Approximate values from a learned model for materials that may not exist (not simulated directly).

At the ML-r2SCAN level, La<sub>8</sub>CoAg<sub>2</sub>N (P-1, No. 2) shows a bare plasma frequency ω<sub>pl</sub> of 1.8 eV. At the ML-r²SCAN, from the Fermi surface level, TaTi3Ni4Ir8 (Pmmm) shows an average unscreened plasma frequency of 3.5 eV. According to ML-r2SCAN, Hf<sub>3</sub>Ti<sub>4</sub>Zn (R-3m, No. 166) has a bare plasma frequency ω<sub>pl</sub> of 2.4 eV. At the ML-r²SCAN, from the Fermi surface level, Mn<sub>4</sub>Al<sub>6</sub>In<sub>2</sub>NO<sub>3</sub> (Pmma, No. 51) shows an average unscreened plasma frequency of 2.9 eV.